Estimated by a model fitted to DFT

When Au (110) (Fm-3m) with a VB2 (10-11) (P6/mmm) overlayer is calculated with ML-r²SCAN+rVV10, the work of separation is 2.6 J/m².